Estimates from a network trained on simulations for possibly hypothetical materials:

[ML-DD-RSH-CAM] orthorhombic strontium scandate (Pnma), Cu substitutional on Sc (remark: further charges may be stable): transition level ε(0/+) measured from the VBM = 0.91 eV
[ML-r2SCAN] tetragonal Cr2 Sc1 (I41/amd): shear modulus = 40.6 GPa